Na2VWO6 in R3m, (0001) surface; ML-r2SCAN; surface energy γ 0.75 J m-2